Estimates for ideal, clean interfaces

TaRu (111) covered by V3B4 (110) was studied in estimated r2SCAN+rVV10, where its work of separation equals 4.64 J/m².

Within estimated r2SCAN+rVV10, R-3m Sb(0001) on R-3 CaPdF6(01-12) (remark: this method failed a lab check: work of separation) is found to have a work of separation of 0.73 J/m².

Within estimated r2SCAN+rVV10, Na(110) on LiCl(110) (rock salt structure) (remark: this method failed a lab check: a work of adhesion's change between two substrates) is found to have a work of separation of 0.3 J/m².

Within estimated r2SCAN+rVV10, La(111) on HfSi(111) (FeB structure) (remark: this method has passed no lab check, and failed one on pairs that react) is found to have a work of separation of 2.52 J/m².

Cmcm ZrSi2(021) on P63/mmc Re(0001) was studied in estimated r2SCAN+rVV10, where its work of separation equals 4.29 J/m².

Pd (111) deposited on CuAl2-type Ta2Si (112) was studied in estimated r2SCAN+rVV10 (remark: this method has passed no lab check, and failed one on pairs that react), where its work of separation equals 4.54 J/m².

Within estimated r2SCAN+rVV10, CsCl (110) covered by Cu2ZnGeSe4 (103) is found to have a work of separation of 0.33 J/m².

Pnma Cr3C(001) on Pm-3m YPt3(100) was studied in estimated r2SCAN+rVV10, where its work of separation equals 5.25 J/m².

Na3OCl (100) covered by NbAs (001) was studied in estimated r2SCAN+rVV10 (remark: this method failed a lab check: work of separation), where its work of separation equals 1.92 J/m².

Within estimated r2SCAN+rVV10, hexagonal GaN (10-10) covered by NbBO4 (110) is found to have a work of separation of 0.9 J/m².

ThSe2 (100) covered by LaMg3 (110) was studied in estimated r2SCAN+rVV10 (remark: this method failed a lab check: work of separation), where its work of separation equals 1.2 J/m².

CaWO4 (001) covered by Pd4S (001) was studied in estimated r2SCAN+rVV10 (remark: this method failed a lab check: work of separation), where its work of separation equals 1.04 J/m².

Within estimated r2SCAN+rVV10, Pt (111) covered by Zn (0001) is found to have a work of separation of 3.41 J/m².

Within estimated r2SCAN+rVV10, RbTbS2 (10-14) covered by hexagonal NbN (10-10) (remark: this method failed a lab check: work of separation) is found to have a work of separation of 0.69 J/m².

Within estimated r2SCAN+rVV10, Ge (100) covered by SrMg (100) (remark: this method failed a lab check: work of separation) is found to have a work of separation of 2.79 J/m².

ZrRh3 (100) covered by PdAs2 (110) was studied in estimated r2SCAN+rVV10, where its work of separation equals 3.47 J/m².

Fm-3m Pd(111) on I4/mcm KInTe2(110) was studied in estimated r2SCAN+rVV10 (remark: this method failed a lab check: work of separation), where its work of separation equals 1.8 J/m².

Within estimated r2SCAN+rVV10, P41212 Ti5Si4(101) on Im-3m Li(100) is found to have a work of separation of 2 J/m².

SrMg2As2 (10-11) covered by NbAs2 (10-1) was studied in estimated r2SCAN+rVV10 (remark: this method failed a lab check: work of separation), where its work of separation equals 0.65 J/m².

Within estimated r2SCAN+rVV10, zinc-blende BN (100) covered by LaPb3 (100) (remark: this method failed a lab check: work of separation) is found to have a work of separation of 1.89 J/m².

CuZn (110) deposited on anti-CdI2-type Nb2C (01−12) was studied in estimated r2SCAN+rVV10 (remark: this method has passed no lab check, and failed one on pairs that react), where its work of separation equals 3.08 J/m².

Within estimated r2SCAN+rVV10, LaRh2 (100) covered by Gd2BiO2 (001) is found to have a work of separation of 2.83 J/m².

Pt(111) on BeO(10−10) (wurtzite structure) was studied in estimated r2SCAN+rVV10 (remark: this method failed a lab check: a work of adhesion's change between two substrates), where its work of separation equals 0.81 J/m².

tetragonal GeO2 (110) covered by NbB2 (10-11) was studied in estimated r2SCAN+rVV10 (remark: this method failed a lab check: work of separation), where its work of separation equals 1.3 J/m².

La (111) deposited on Si3N4 (0001) (β-silicon nitride type) was studied in estimated r2SCAN+rVV10 (remark: this method failed its lab check), where its work of separation equals 2.81 J/m².

Within estimated r2SCAN+rVV10, PbS (100) covered by Ag2O (100) is found to have a work of separation of 1.35 J/m².

Within estimated r2SCAN+rVV10, PtS (110) covered by La2GeI2 (0001) is found to have a work of separation of 0.28 J/m².

Within estimated r2SCAN+rVV10, Fm-3m TiC(100) on I-42d AgInTe2(110) (remark: this method failed a lab check: work of separation) is found to have a work of separation of 0.75 J/m².

P6/mmm SrPd5(0001) on P63/mmc Hf(0001) was studied in estimated r2SCAN+rVV10, where its work of separation equals 5.29 J/m².

Within estimated r2SCAN+rVV10, BeO (11-20) covered by Ba2PCl (10-14) is found to have a work of separation of 0.58 J/m².

P63/mmc Pt2B(0001) on P-3m1 Ni2In3(0001) was studied in estimated r2SCAN+rVV10, where its work of separation equals 2.97 J/m².

trigonal SiO2 (01-11) covered by V3Ge (100) was studied in estimated r2SCAN+rVV10 (remark: this method failed a lab check: work of separation), where its work of separation equals 2.14 J/m².